Surrogate-model predictions

- CoGa(110) [Pm3̄m] deposited on Co(111) [Fm3̄m]: ML-estimated r2SCAN+rVV10 work of interfacial separation 3.9 J/m^2
- Pbam Y4C5(010) on P63/mmc PdTe(10-10): ML-estimated r2SCAN+rVV10 work of interfacial separation 1.9 J/m^2
- CaF₂(111) [Fm3̄m] deposited on LaNbO₄(221̄) [C2/c]: ML-estimated r2SCAN+rVV10 work of interfacial separation 1.3 J/m^2
- La(111) [Fm3̄m] deposited on HfGe₂(001) [Cmcm]: ML-estimated r2SCAN+rVV10 work of interfacial separation 2.5 J/m^2
- RbAlF₄(100) [P4/mbm] deposited on Ag₃PS₄(010) [Pmn2₁]: ML-estimated r2SCAN+rVV10 work of interfacial separation 0.3 J/m^2
- FeCo(110) [Pm3̄m] deposited on InGaO₃(0001) [P6₃/mmc]: ML-estimated r2SCAN+rVV10 (remark: this method failed a lab check: work of separation) work of interfacial separation 2.2 J/m^2
- Sn(101) [I4₁/amd] deposited on TaB(111) [Cmcm]: ML-estimated r2SCAN+rVV10 work of interfacial separation 2.4 J/m^2
- KNiF₃(100) [Pm3̄m] deposited on SrBi₂Ta₂O₉(100) [Cmc2₁]: ML-estimated r2SCAN+rVV10 work of interfacial separation 1.2 J/m^2
- HfIr₃(110) [Pm3̄m] deposited on TiSi₂(021) [Cmcm]: ML-estimated r2SCAN+rVV10 work of interfacial separation 5.5 J/m^2
- Os(101̄1) [P6₃/mmc] deposited on YbIn(111) [Pm3̄m]: ML-estimated r2SCAN+rVV10 work of interfacial separation 3.4 J/m^2
- Al(111) [Fm3̄m] deposited on ScPO₄(110) [I4₁/amd]: ML-estimated r2SCAN+rVV10 (remark: this method failed a lab check: work of separation) work of interfacial separation 0.7 J/m^2
- ScAl₃(111) [Pm3̄m] deposited on ThN(111) [Fm3̄m]: ML-estimated r2SCAN+rVV10 work of interfacial separation 2.6 J/m^2
- NdHg(100) [Pm3̄m] deposited on Rh(111) [Fm3̄m]: ML-estimated r2SCAN+rVV10 work of interfacial separation 4.1 J/m^2
- TiSe₂(0001) [P3̄m1] deposited on Mo₃B₂(201) [P4/mbm]: ML-estimated r2SCAN+rVV10 work of interfacial separation 1.3 J/m^2
- Nb₃Si₂(110) [P4/mbm] deposited on Hf₃Si₂(110) [P4/mbm]: ML-estimated r2SCAN+rVV10 work of interfacial separation 5.5 J/m^2
- Fm-3m Cu(100) on P2/c YTaO4(001): ML-estimated r2SCAN+rVV10 (remark: this method failed a lab check: work of separation) work of interfacial separation 0.9 J/m^2
- ThO₂(110) [Fm3̄m] deposited on Bi₂Al₄O₉(010) [Pbam]: ML-estimated r2SCAN+rVV10 work of interfacial separation 0.9 J/m^2
- RbNdSe₂(0001) [R3̄m] deposited on SiC(110) [F4̄3m]: ML-estimated r2SCAN+rVV10 work of interfacial separation 0.4 J/m^2
- Y₂C(0001) [R3̄m] deposited on V₃Sb(111) [Pm3̄n]: ML-estimated r2SCAN+rVV10 work of interfacial separation 2.4 J/m^2
- P42/mnm FeF2(001) on F-43m BP(100): ML-estimated r2SCAN+rVV10 work of interfacial separation 2.8 J/m^2
- HfTe₂(0001) [P3̄m1] deposited on BaSrTi₂O₆(110) [I4mm] [perovskite (100)]: ML-estimated r2SCAN+rVV10 (remark: this method failed a lab check: work of separation) work of interfacial separation 0.5 J/m^2
- TmAu(100) [Pm3̄m] deposited on LuRh₂(100) [Fd3̄m]: ML-estimated r2SCAN+rVV10 work of interfacial separation 3.6 J/m^2
- SiO₂(101̄1) [P3₂21] deposited on OsSi(100) [P2₁3]: ML-estimated r2SCAN+rVV10 work of interfacial separation 2.3 J/m^2
- MnPt(110) [P4/mmm] deposited on NbAu₂(101̄1) [P6/mmm]: ML-estimated r2SCAN+rVV10 work of interfacial separation 3.6 J/m^2